At the ML-r2SCAN+rVV10 with HSE06 band edges level, Cd vacancy in Mg2Cd3PoS4 (I-4m2) (in the growth that favours it most) (remark: further charges may be stable) shows a formation energy with Fermi level in mid gap of 1.33 eV.